Estimated by a model fitted to DFT

| formula | method | remark | result |
|---|---|---|---|
| zircon-type ZrSiO4(100)/orthorhombic Ca3SiO(110) interface | surrogate r2SCAN+rVV10 | - | interface separation energy 1.12 J m-2 |
| body-centered cubic Na(111)/cubic ZnGa2O4(111) interface | surrogate r2SCAN+rVV10 | this method failed a lab check: work of separation | interface separation energy 2.45 J m-2 |
| orthorhombic FeSe2(101)/cubic AlAs(110) interface | surrogate r2SCAN+rVV10 | - | interface separation energy 0.84 J m-2 |
| I41/amd Sn(100) on P63/mmc Hf(10-10) | surrogate r2SCAN+rVV10 | - | interface separation energy 2.82 J m-2 |
| cubic ScAl3(111)/MgCu2-type YNi2(111) interface | surrogate r2SCAN+rVV10 | - | interface separation energy 2.87 J m-2 |
| RuAl(110) on YTaO4(010) (M′-fergusonite structure) | surrogate r2SCAN+rVV10 | this method failed a lab check: a work of adhesion's change between two substrates | work of interfacial separation per unit area 1.15 J m-2 |
| orthorhombic PtGe2(010)/cubic GaAs(100) interface | surrogate r2SCAN+rVV10 | this method failed a lab check: work of separation | interface separation energy 1.49 J m-2 |
| antifluorite Ir2P(110)/α-Co2Si(100) interface | surrogate r2SCAN+rVV10 | - | interface separation energy 4.08 J m-2 |
| cubic NbO(100)/cubic GeTe(100) interface | surrogate r2SCAN+rVV10 | this method failed a lab check: work of separation | interface separation energy 2.41 J m-2 |
| body-centered cubic Mo(111)/MgCu2-type YNi2(111) interface | surrogate r2SCAN+rVV10 | - | interface separation energy 3.63 J m-2 |
| cubic LaSe(100)/hexagonal CdSe(10-10) interface | surrogate r2SCAN+rVV10 | this method failed a lab check: work of separation | interface separation energy 0.82 J m-2 |
| TiN(001) on CaTiO3(001) (orthorhombic perovskite structure) | surrogate r2SCAN+rVV10 | this method failed a lab check: a work of adhesion's change between two substrates | work of interfacial separation per unit area 1.35 J m-2 |